These calculated values have been blurred a little, so none is exact

1. monoclinic HfO2 in P21/c, Al_Hf-N_O pair: approximate HSE06 (remark: Al_Hf–N_O(+4) has rearranged away from the named sites) energy of the +4/+3 transition above the valence band top 0.82 eV
2. MgO in Fm-3m, Pd interstitial in charge state +2, rock-salt: approximate HSE06 long-range migration barrier (in all three dimensions) 2.04 eV
3. fluorite CaF2, interstitial Ni atom in charge state +2, unpaired electrons: 2: approximate HSE06 diffusion barrier (in all three dimensions) 2.29 eV
4. Si3N4, N-site As with an adjacent N vacancy, q = +1, β-phase: approximate HSE06 migration enthalpy (along [0 0 1]) 4.76 eV